Surrogate-model predictions

HgPo (100)/Cu₂ZnSiTe₄ (001) | ML-estimated r2SCAN+rVV10 (remark: this method failed a lab check: work of separation) | ideal work of separation 0.61 J m-2
MgAl₂O₄ (100)/LaOCl (001) | ML-estimated r2SCAN+rVV10 | ideal work of separation 1.34 J m-2
R-3c Al2O3(01-12) on Cmcm CsCuO(100) | ML-estimated r2SCAN+rVV10 | ideal work of separation 1.02 J m-2
LaPd₃ (100)/InAs (100) | ML-estimated r2SCAN+rVV10 (remark: this method failed a lab check: work of separation) | ideal work of separation 3.12 J m-2
Ir₂P (110)/ZnAl₂O₄ (110) | ML-estimated r2SCAN+rVV10 (remark: this method failed a lab check: work of separation) | ideal work of separation 1.36 J m-2
ZrN (100)/TmMg (110) | ML-estimated r2SCAN+rVV10 | ideal work of separation 2.11 J m-2
P63/mmc Nb2GaC(0001) on F-43m ZnS(100) | ML-estimated r2SCAN+rVV10 (remark: this method failed a lab check: work of separation) | ideal work of separation 2.82 J m-2
Nb₃Se₄ (101̄0)/CaO (100) | ML-estimated r2SCAN+rVV10 (remark: this method failed a lab check: work of separation) | ideal work of separation 1.2 J m-2
P-3m1 CaZn2As2(10-11) on Pnnm OsAs2(010) | ML-estimated r2SCAN+rVV10 | ideal work of separation 0.66 J m-2
I4/mcm Ta2Ni(211) on C2/m TaAs2(20-1) | ML-estimated r2SCAN+rVV10 | ideal work of separation 3.57 J m-2
PrH₂ (110)/AuSn (0001) | ML-estimated r2SCAN+rVV10 | ideal work of separation 1.94 J m-2
NbRu (110)/GaP (110) | ML-estimated r2SCAN+rVV10 (remark: this method failed a lab check: work of separation) | ideal work of separation 2.68 J m-2